Estimated by a model fitted to DFT

crystal, method, work of separation [J m⁻²]
I41/a BaMoO4(001) on Fm-3m HgF2(100), estimated r2SCAN+rVV10, 1.23
NdSe(100)/CuAu(110) interface, estimated r2SCAN+rVV10, 1.78